{"compound": "Au2Si3Bi(211) surface", "space_group": "Pmma, no. 51", "method": "ML-r2SCAN", "workfunction [eV]": 4.56}
{"compound": "LaNiPt2", "space_group": "Cmcm", "system": "(130) surface", "method": "ML-r2SCAN", "workfunction [eV]": 3.60}